Approximate values: calculated results with some random noise added.

The approximate r²SCAN+rVV10 with HSE06 band edges hole barrier from the lower sheet into the upper for monolayer BiOCl stacked on monolayer GeSe (remark: this method failed a lab check: barrier for holes) is about 2.95 eV.
If approximate r²SCAN is used for the P-vacancy pair (P_Si–V_N) in β-Si3N4 (remark: P_Si–v_N can rearrange into a lower defect), the resulting metastable transition level above valence band (-2/-3) is 3.2 eV.
The approximate r²SCAN+rVV10 with HSE06 band edges prediction for the electron barrier of a tetragonal ZrS(001)/cubic GaSb(110) stack (remark: this method failed a lab check: a barrier's change between two metals on one substrate) is about 0.90 eV.
Approximate r²SCAN predicts the top of the highest hop in which the guest moves for diffusion of the Be_Ga-V_Ga complex in GaP (q = -4) (remark: The guest and the vacancy have formal charges of one sign, so they may repel, and be kept together only by the definition) to be 1.8 eV.
Within the approximate r²SCAN approximation, the segregation energy (from the interior of Al0.5Ga0.5As) for Sc incorporated on Al or Ga sites at the Al0.5Ga0.5As/GaAs(001) heterojunction interface (1.56×10¹⁴/cm²) takes the value 0.06 eV.
Density functional theory with approximate r²SCAN puts the segregation energy (from the interior of AlAs) for Te substituting for As at the AlAs/GaAs(001) heterointerface (0.78×10¹⁴/cm²) at about -0.09 eV.
Our approximate r²SCAN+rVV10 with HSE06 band edges estimate of the hole barrier from the lower sheet into the upper for LaOI on GaSe (remark: this method failed a lab check: barrier for holes) is 0.8 eV.
The approximate r²SCAN+rVV10 with HSE06 band edges value of the valence offset (film less substrate) for the cubic SiC2N4(110)/cubic BeS(110) interface is -0.18 eV.
This section concerns Mg dissolved in Au at 900 K, whose free energy of segregation to grain boundaries in approximate r²SCAN is -0.28 eV.
In this work, the valence offset (film less substrate) for the hexagonal WSe2(0001)/hexagonal MoS2(0001) interface at the approximate r²SCAN+rVV10 with HSE06 band edges level is 0.49 eV.
The approximate r²SCAN functional places the top of the highest hop in which the guest moves for vanadium migration by the vacancy mechanism in Al (Fm-3m, fcc, on Al's site, paired with a vacancy of Al) at about 1.56 eV.
In approximate r²SCAN (VASP, unrelaxed, cells: 4, spin orbit: False), the shift of the electron barrier associated with Sb for Si in plane 3 (site 1, with 4 Si as neighbours) at a contact of amorphous Ti0.50Si0.50 on Si, sample 17 is about -0.54 eV.
For Na as an interstitial at the interface of Si0.5Ge0.5 on Si(111) (0.65×10¹⁴ per cm²) (remark: the alloy is an ordered stand-in), the segregation energy (from the interior of Si) expected from approximate r²SCAN is about -0.12 eV.
In the approximate r²SCAN+rVV10 with HSE06 band edges description of monolayer arsenene stacked on monolayer Sb2Te3, the electron barrier from the lower sheet into the upper is 1.13 eV.
Based on approximate HSE, the transition level below conduction band (+1/0) for Zn on Si's site next to interstitial F in diamond cubic Si (Fd-3m) is estimated at about 1.0 eV.
